Task: estimate the ML-r2SCAN+rVV10 result for CsCuSeI4Cl6 in C2/c, monoclinic.
Answer: predicted bandgap 0.76 eV

Task: estimate the ML-DFT (r2SCAN) result for MgHfB4 in P6/mmm.
Answer: predicted bandgap 0.00 eV

Q: What does ML-DFT (r2SCAN) give for H in an interstitial position in Be2O in Pn-3m, cubic (remark: further charges may be stable)?
A: The (+/0) defect level above the top of the valence band is 1.48 eV.

Task: estimate the ML-DFT (r2SCAN) result for a neutral Ir vacancy in PaIr in Pm-3m (Ir-rich).
Answer: defect formation energy 1.63 eV